compound, theory, remark, hole barrier [eV]
MnBi(101̄0)/SrGd₂O₄(001) stack, ML-r2SCAN+rVV10 with HSE06 band edges, this method failed a lab check; 4f levels left out, 3.30
Pt(100)/TiNiSn(110) stack, ML-r2SCAN+rVV10 with HSE06 band edges, this method failed a lab check, 0.45
CoPt(001)/PbI₂(0001) stack, ML-r2SCAN+rVV10 with HSE06 band edges, this method failed a lab check, 2.19
AuSn(101̄1)/SiS₂(010) stack, ML-r2SCAN+rVV10 with HSE06 band edges, this method failed a lab check, 2.78
Tm(101̄0)/Si₂N₂O(110) stack, ML-r2SCAN+rVV10 with HSE06 band edges, this method failed a lab check; 4f levels left out, 3.74
Co₂MnSi(110)/CaAl₄O₇(110) stack, ML-r2SCAN+rVV10 with HSE06 band edges, this method failed a lab check, 3.72
"Au(100)/KCl(100) stack, coincidence cell 2", ML-r2SCAN+rVV10 with HSE06 band edges, this method failed a lab check, 3.23
YAg(110)/AlInP₂(100) [zincblende (110)] stack, ML-r2SCAN+rVV10 with HSE06 band edges, this method failed a lab check, 1.33
NiSb(101̄1)/cubic CdS(111)A stack, ML-r2SCAN+rVV10 with HSE06 band edges, this method failed a lab check, 1.69
Ag(100)/AlGaN₂(010) [wurtzite (10-10)] stack, ML-r2SCAN+rVV10 with HSE06 band edges, this method failed a lab check, 2.15
YB₁₂(111)/SrCN₂(011̄2) stack, ML-r2SCAN+rVV10 with HSE06 band edges, this method failed a lab check, 2.66
Sr(0001)/BaZnOS(010) stack, ML-r2SCAN+rVV10 with HSE06 band edges, this method failed a lab check, 3.12
"Ti₃SiC₂(0001)/TiNiSn(110) stack, coincidence cell 2", ML-r2SCAN+rVV10 with HSE06 band edges, this method failed a lab check, 0.57
Mn₂Au(001)/tetragonal HfO₂(100) stack, ML-r2SCAN+rVV10 with HSE06 band edges, this method failed a lab check, 4.44
Ru(101̄0)/AlF₃(0001) stack, ML-r2SCAN+rVV10 with HSE06 band edges, this method failed a lab check, 6.95
"LaGa₂(101̄1)/SrMg₂As₂(0001) stack, coincidence cell 2", ML-r2SCAN+rVV10 with HSE06 band edges, this method failed a lab check, 1.09